{"formula": "amorphous Al0.89In0.06Zn0.05O0.848N0.418", "xc": "ML-r2SCAN", "remark": "a learned potential made the glass", "static dielectric constant": 9.8}
{"formula": "LaZn2Ge2BO9", "sg": "P-1, #2", "case": "Ge interstitial, in the growth limit that most favours this defect", "xc": "ML-r2SCAN with HSE06 band edges", "remark": "further charges may be stable", "formation energy with Fermi level in mid gap [eV]": 2.39}
{"formula": "amorphous 36.3SiO2–35.2ZnO–9.9Al2O3–18.7CaO (mol%)", "xc": "ML-r2SCAN with HSE06's shift", "remark": "a learned potential made the glass; this method failed a lab check", "estimated Tauc gap [eV]": 4.48}
{"formula": "Ba3IrO5(100) surface", "sg": "P4/mbm, #127", "xc": "ML-r2SCAN", "work function [eV]": 2.01}
{"formula": "RhGe deposited on Si(110), with In segregated at the interface", "xc": "ML-r2SCAN with HSE06 band edges", "remark": "this method failed a lab check", "electron barrier [eV]": 0.63}
{"formula": "C2 Ni5Ge3(100) on Pbam Ca2SnO4(101)", "xc": "ML-r2SCAN+rVV10", "remark": "this method failed a lab check", "work of separation [J/m²]": 1.60}
{"formula": "Ta2AsO7F", "sg": "P1, #1", "xc": "ML-HSE06", "electronic permittivity": 3.79}
{"formula": "Ta16Mn35V24", "sg": "P4/mmm, #123", "xc": "ML-r2SCAN", "energy of formation [eV per atom]": -0.11}
{"formula": "P42/mnm IrO2(100) on P63/mmc Ti2GaC(0001)", "xc": "ML-r2SCAN+rVV10", "remark": "this method failed a lab check", "work of separation [J/m²]": 6.68}
{"formula": "Hf2NbC3", "sg": "Immm, #71", "xc": "ML-r2SCAN", "bulk modulus [GPa]": 274}
{"formula": "VSe2 contact to single-layer SnS", "xc": "ML-r2SCAN+rVV10 with HSE06 band edges", "remark": "this method failed a lab check", "electron barrier [eV]": 1.78}
{"formula": "Fm-3m Li2S(110) on I41/a SrZnF4(001)", "xc": "ML-r2SCAN+rVV10 with HSE06 band edges", "valence offset (film less substrate) [eV]": 4.03}
{"formula": "Zr", "sg": "P63/mmc", "case": "dilute S solute", "xc": "ML-r2SCAN", "heat of solution from its element [eV]": -1.31}
{"formula": "GeAlTe2", "sg": "I4/mcm, #140", "case": "neutral vacancy on the Ge sublattice, germanium chemical potential at its upper limit", "xc": "ML-r2SCAN+rVV10", "defect formation energy [eV]": -0.57}
{"formula": "NiP4F12", "sg": "I-43m, #217", "xc": "ML-r2SCAN+rVV10", "hole mass [m_e]": 5.6}
{"formula": "Ag2FeTiS4", "sg": "P1, #1", "xc": "ML-r2SCAN", "shear modulus [GPa]": 13.8}
{"formula": "amorphous As64Al36 oxynitride with 44% N", "xc": "ML-r2SCAN+rVV10", "remark": "a learned potential made the glass", "Young's modulus [GPa]": 107}
{"formula": "K5AuPoO2(102) surface", "sg": "P4/mmm, #123", "xc": "ML-r2SCAN", "ionization potential [eV]": 2.33}
{"formula": "MnAl7Co4Ni", "sg": "R3, #146", "xc": "ML-r2SCAN", "plasma frequency [eV]": 2.71}
{"formula": "SrLaP2", "sg": "R-3m", "xc": "ML-r2SCAN", "bulk modulus [GPa]": 57}
{"formula": "MgAl4V3B4O16", "sg": "P21/m, #11", "xc": "ML-r2SCAN+U", "hole mass [m_e]": 23.3}
{"formula": "Ru deposited on 4H-SiC(000-1)", "xc": "ML-r2SCAN", "interface energy [J/m²]": 1.31}
{"formula": "SrScPO(010) surface", "sg": "Pmc21, #26", "xc": "ML-RPBE", "adsorption energy of H by RPBE [eV]": 0.31}
{"formula": "Ba3P4(010) on BaSe(100), coincidence cell 2", "xc": "ML-r2SCAN+rVV10 with HSE06 band edges", "valence offset (film less substrate) [eV]": 1.26}
{"formula": "Cd3Al2Te6", "sg": "C2", "case": "(21-1) surface", "xc": "ML-r2SCAN", "surface energy [J/m²]": 0.33}
{"formula": "Zr14Ni5Pd7Pt11", "sg": "R-3m, #166", "case": "neutral vacancy on the Zr sublattice, zirconium chemical potential at its upper limit", "xc": "ML-r2SCAN", "defect formation energy [eV]": 2.25}
{"formula": "samsonite (Ag4MnSb2S6)", "xc": "ML-r2SCAN", "energy of formation [eV per atom]": -0.37}
{"formula": "amorphous 82.4SrO–9.9Ta2O5–7.7SiO2 (mol%)", "xc": "ML-r2SCAN", "remark": "a learned potential made the glass", "formation energy [eV/atom]": -3.06}
{"formula": "Ba6ScY(BO3)6", "sg": "R-3, #148", "xc": "ML-r2SCAN0", "static permittivity": 11.0}
{"formula": "MgAl2SiAs4", "sg": "I-42m", "xc": "ML-r2SCAN", "electronic permittivity by r2SCAN": 8.5}
{"formula": "melt-quenched amorphous Si0.96Sr0.04O1.6N0.24", "xc": "ML-r2SCAN", "remark": "a learned potential made the glass", "formation energy [eV/atom]": -2.63}
{"formula": "amorphous 91.9SiO2–8.1La2O3 (mol%)", "xc": "ML-HSE06", "remark": "a learned potential made the glass", "estimated gap with tail states [eV]": 5.90}